Estimates, from a fitted model

For each compound: ML-estimated highest optical phonon frequency [THz]; ML-estimated thermal conductivity [W/(cm K)]; ML-estimated formation enthalpy [eV/atom]
VFeBiPbO6 = 24, 0.016, -1.75
AsSBr = 11, 0.014, -0.34
K2Ba(CO3)2 = 42, 0.014, -2.22
Rb<sub>2</sub>Pr<sub>2</sub>Si<sub>3</sub>O<sub>10</sub> (I4/mmm) = 30, 0.016, -3.25
Sr<sub>5</sub>Be<sub>9</sub>NbN<sub>11</sub> = 32, 0.034, -1.17
Mg<sub>0.6</sub>Zn<sub>0.4</sub>O = 18, 0.068, -2.59
Na2ReCl6 = 11, 0.010, -1.40
MnCuI<sub>5</sub>O<sub>16</sub> = 28, 0.015, -0.54
chalcopyrite BeGeP<sub>2</sub> = 18, 0.53, -0.36
GeNbAs = 8.9, 0.077, -0.56
Sn<sub>2</sub>PtC<sub>2</sub> = 27, 0.19, 0.20
Pd3SbO5F = 22, 0.055, -1.09
NiIrO<sub>3</sub> = 19, 0.08, -1.03
K<sub>2</sub>Ca<sub>3</sub>O<sub>4</sub> = 15, 0.039, -2.62
DyCoTePbO<sub>6</sub> = 22, 0.016, -1.94
Na3Mg2Se4 = 8.7, 0.016, -1.35